Surrogate-model predictions

When O on C's site next to Sc on Si's site in 4H-SiC [P63mc] is calculated with estimated HSE06 (remark: shallow levels aren't counted), the ε(+1/0) above the valence band maximum is 2.52 eV.
When the S_O-Se_O pair in Hf0.5Zr0.5O2 in hafnia's polar orthorhombic form, with Hf and Zr in alternate (001) planes is calculated with ML-HSE06 (remark: shallow levels aren't counted), the +4/+2 thermodynamic level (from VBM) is 1.67 eV.
When one Al atom in place of a host Hf atom as a nearest neighbour of interstitial N in monoclinic HfO2 is calculated with ML-predicted HSE06 (remark: shallow levels aren't counted), the position of the +4/+2 level above the VBM is 0.43 eV.
We ran ML-estimated HSE06 on an iron atom occupying an aluminum site next to gallium replacing an oxygen atom in α-Al2O3 (remark: shallow levels aren't counted) and found that its transition level above valence band (+2/+1) is 3.07 eV.
When the C_Se-Na_W pair in 2H-WSe2 [P63/mmc] is calculated with ML-estimated HSE06 (remark: shallow levels aren't counted), the transition level for -2/-3 relative to the VBM is 1.18 eV.
When the P_Y substitutional defect and a single Ge atom replacing Y on neighbouring sites in bixbyite Y2O3 is calculated with ML-HSE06 (remark: shallow levels aren't counted), the E(+3/+1) − E_VBM is 3.18 eV.
We ran ML-predicted HSE06 on the Cl_i-Cu_i complex in C [Fd-3m] (remark: shallow levels aren't counted) and found that its ε(+2/+1) referenced to the valence band edge is 1.25 eV.
When Si on Be's site next to interstitial O in wurtzite BeO [P63mc] is calculated with estimated HSE06 (remark: shallow levels aren't counted), the position of the -2/-4 level above the VBM is 9.16 eV.